Surrogate-model predictions for real and hypothetical materials.

GaTaPd2 in Fm-3m by ML-r²SCAN -> ωp 4.67 eV
BiAg2CuNa4 in P-3 by ML-r²SCAN+rVV10 -> rigidity modulus 13.5 GPa
Yb2O2(CO3) in P-1, at 300 K by ML-r²SCAN -> isotopically pure lattice thermal conductivity 3.5 W/(m·K)
amorphous P0.7Si0.3O2.35 on GaN by ML-r²SCAN with hybrid band edges (remark: a learned potential made the glass; this method failed a lab check) -> ΔEc (P0.7Si0.3O2.35 relative to GaN) 4.69 eV
amorphous As44Ge7Te36Se13 by ML-HSE06 (remark: a learned potential made the glass) -> predicted E_gap (excl. tail states) 1.54 eV
amorphous C89B11 oxynitride with 81% N by ML-r²SCAN with HSE06's shift (remark: a learned potential made the glass; this method failed a lab check) -> predicted optical band gap Eg from the Tauc plot 3.58 eV
NbSn2Ir3 in C2/c by ML-r²SCAN -> predicted band-gap energy 0.00 eV
Ti7Zr3Ge2O24 in I41/a by ML-r²SCAN -> ε∞ 5.62